Estimated by a model fitted to DFT

1. Si, nitrogen-vacancy pair (N_i–V_Si): ML-predicted HSE (remark: shallow levels aren't counted) transition level above valence band (+1/0) 0.29 eV